Ru₆₃Cu (Fmm2), (110) slab by ML-r2SCAN -> WF 4.65 eV
V₃O₇(OLi) (P2₁/m), (121̄) slab by ML-r²SCAN+rVV10 -> ionisation energy 8.15 eV